Q: What does ML-r2SCAN+rVV10 give for orthorhombic Ba1 Mn2 O6 (Cmcm)?
A: The shear modulus of elasticity is 38 GPa.

Q: What does ML-r²SCAN give for triclinic Al3 Gd1 K4 Mo12 O48 Sr4 (P-1)?
A: The shear modulus of elasticity is 23 GPa.